Surrogate-model predictions for possibly hypothetical materials:

[ML-r²SCAN] MnNbTe2 (P21/m), one manganese and one niobium atom with their lattice sites swapped, charge: 0: total energy change on exchanging the positions of two nearby atoms = 1.27 eV
[ML-r²SCAN] AsGa2SbSe2 (Pbam), one antimony and one arsenic atom with their lattice sites swapped, charge: 0: total energy change on exchanging the positions of two nearby atoms = 0.14 eV
[ML-r²SCAN+U] Bi2Fe4O9 (Pbam), Bi and Fe on each other's sites, charge: 0: total energy change on exchanging the positions of two nearby atoms = 2.24 eV
[ML-r²SCAN] NiPt2 (R-3m), one platinum and one nickel atom with their lattice sites swapped, charge: 0: total energy change on exchanging the positions of two nearby atoms = 0.39 eV
[ML-r²SCAN+rVV10] Ag2ZnSiTe4 (I-4), Zn and Si on each other's sites, charge: 0: total energy change on exchanging the positions of two nearby atoms = 0.89 eV
[ML-r²SCAN] Ga6O3Sr11 (I4/mcm), one strontium and one gallium atom with their lattice sites swapped, charge: 0: total energy change on exchanging the positions of two nearby atoms = 2.42 eV
[ML-r²SCAN] Mn2Pt5W (Cmmm), one manganese and one tungsten atom with their lattice sites swapped, charge: 0: total energy change on exchanging the positions of two nearby atoms = 0.13 eV
[ML-r²SCAN] CN4Ti3 (Pm-3m), one carbon and one titanium atom with their lattice sites swapped, charge: 0: total energy change on exchanging the positions of two nearby atoms = 4.60 eV
[ML-r²SCAN] GaPtSi2 (Cmcm), one gallium and one platinum atom with their lattice sites swapped, charge: 0: total energy change on exchanging the positions of two nearby atoms = 1.25 eV
[ML-r²SCAN+U] As3O8Sr2 (C2/m), one strontium and one arsenic atom with their lattice sites swapped, charge: 0: total energy change on exchanging the positions of two nearby atoms = 2.13 eV
[ML-r²SCAN+rVV10] HfRh2Sb2Zr (R3m), one rhodium and one zirconium atom with their lattice sites swapped, charge: 0: total energy change on exchanging the positions of two nearby atoms = 4.35 eV
[ML-r²SCAN] Ca2DyTaO6 (P21/c), Ta and Ca on each other's sites, charge: 0: total energy change on exchanging the positions of two nearby atoms = 2.33 eV
[ML-r²SCAN] CrMn (P4/mmm), one chromium and one manganese atom with their lattice sites swapped, charge: 0: total energy change on exchanging the positions of two nearby atoms = 0.14 eV
[ML-r²SCAN] ZnTiMgO4 (Cmcm), Mg and Zn on each other's sites, charge: 0: total energy change on exchanging the positions of two nearby atoms = 0.04 eV
[ML-r²SCAN] LaMgPbPr (F-43m), one magnesium and one lead atom with their lattice sites swapped, charge: 0: total energy change on exchanging the positions of two nearby atoms = -0.12 eV
[ML-r²SCAN] CuGa3La2 (P-6m2), one lanthanum and one copper atom with their lattice sites swapped, charge: 0: total energy change on exchanging the positions of two nearby atoms = 2.79 eV